Calculated results with some random noise added

Compound & Space group & Case & Functional & Remark & Result \\
\hline
HfZrO4 & Pc & substitutional nitrogen on the oxygen sublattice next to a vacancy on the oxygen site, an ordered alloy & approximate HSE06 & a level of N_O–v_O may be missing & transition level for +1/0 relative to the VBM 3.92 eV \\
monoclinic HfO2 & P21/c & Sn_Hf-Li_i complex & approximate HSE06 & - & binding energy (positive if they attract) (Sn_Hf(0) + Li_i(+1) → Sn_Hf–Li_i(+1)) 0.32 eV \\
α-quartz SiO2 & P3221 & Al_Si-Mg_Si pair & approximate HSE06 & the host may rearrange around Al_Si–Mg_Si(+2); the host may rearrange around Al_Si–Mg_Si(+1) & location of ε(+2/+1) above the valence band edge 0.58 eV \\
4H-SiC & P63mc & complex of interstitial carbon and a carbon atom at an interstitial site & approximate HSE06 & - & charge-neutral pair binding energy 5.59 eV \\